1. Cs2BaZn2S4 (space group No. 12): ML-r2SCAN+rVV10 shifted to the HSE06 gap E_onset (direct absorption, α = 10/μm) 4.28 eV
2. Sc5BBi3 (space group P63/mcm): ML-r2SCAN meta-GGA smallest intraband plasma frequency 1.65 eV